{"compound": "PtAlSb4", "space_group": "Pc, #7", "method": "ML-HSE06", "remark": "without LO-TO splitting", "top zone-centre optical mode [cm-1]": 295}
{"compound": "amorphous Al41Hf40Ti10La9 oxide", "method": "ML-r²SCAN with HSE06's shift", "remark": "a learned potential made the glass; this method failed a lab check", "estimated optical band gap Eg from the Tauc plot [eV]": 4.41}